Properties predicted by machine learning for possibly hypothetical materials.

When Ni2GeSi in Pmc2_1 is calculated with ML-DFT-r2SCAN (remark: without LO-TO splitting), the highest Γ-point phonon frequency is 372 cm^-1.
We ran ML-r²SCAN+rVV10 on MnAsO4 (manganese(III) arsenate) in Pmn2_1 and found that its shear modulus of elasticity is 41.2 GPa.
When Au with Os in solid solution (900 K) is calculated with ML-DFT-r2SCAN, the ΔG_seg at grain boundaries is -0.10 eV.
When U5Al3Cr10Se24 in F-43m is calculated with ML-DFT-HSE06, the predicted Eg is 0.32 eV.
When CaSi on Ge(111) is calculated with ML-DFT-r2SCAN, the interface energy per unit area is 0.02 J/m^2.
We ran an ML model of a learned potential on amorphous Si0.63Ta0.37Ox and found that its density (d) is 3.95 g/cm³.
We ran ML-r²SCAN+rVV10 with HSE06 band edges on I on Te's site in Cd8Te7Se in F-43m (in the growth that favours it most) (remark: further charges may be stable) and found that its ΔHf (EF = E_VBM + Eg/2) is -0.05 eV.
We ran ML-r²SCAN+rVV10 with HSE06 band edges on NaCl(100) deposited on BiScO3(010), fit 2 and found that its ΔEv (NaCl relative to BiScO3) is -1.01 eV.
We ran ML-DFT-r2SCAN on the (2-1-12) surface of LiSr6La2O9 in P-31m and found that its E_vac − EF is 2.70 eV.
We ran ML-DFT-HSE06 on the (12-2) surface of Cu2Be7O9 in P-1 (from the bulk band edges) and found that its ionization potential (IP) is 6.84 eV.
We ran ML-DFT-r2SCAN on W3N deposited on amorphous ZrO2 (remark: a learned potential made the glass) and found that its work of separation with slabs frozen at the interface geometry is 2.70 J/m^2.
We ran ML-HSE06 + SOC on GaAs/GaP0.0625As0.9375 on In0.47Al0.53As(110) (remark: this method failed a lab check) and found that its ΔEc (GaAs0.9375P0.0625 relative to GaAs) is 0.00 eV.
We ran ML-r²SCAN+rVV10 on P-3m1 Pd3P2S8(0001) on Fm-3m TiN(100) (remark: this method failed a lab check) and found that its interfacial work of separation is 0.78 J/m^2.
We ran ML-r²SCAN+rVV10 with HSE06 band edges on a Li dopant on a Hg site in CdHgMg2Se4 in I-42m (remark: further charges may be stable) and found that its acceptor ionization energy (1-/0) is 0.36 eV.
When a (110)-oriented Zr3O3N2 surface in P-1 (from the bulk band edges) is calculated with ML-DFT-HSE06, the ionization potential (IP) is 6.10 eV.
We ran ML-DFT-r2SCAN on a (100)-oriented Sr5N2S2 surface in C2/m and found that its ionization potential (IP) is 2.98 eV.